{"compound": "KLi2Bi", "space_group": "Pmmn, No. 59", "method": "ML-r²SCAN+rVV10", "SOC-corrected formation energy [eV atom⁻¹]": -0.58}
{"compound": "ZnSnAsP", "space_group": "Cc, No. 9", "method": "ML-DFT (r2SCAN)", "maximum energy harvesting figure of merit [GPa]": 0.03}
{"compound": "Li2Co4Ni5Pt5", "space_group": "P4/mmm", "method": "ML-DFT (r2SCAN)", "solar absorptance αs (opaque) [%]": 29.7}
{"compound": "BiSnSe4", "space_group": "C2", "method": "ML-DFT (r2SCAN)", "e⁻ polaron binding energy [meV]": 16}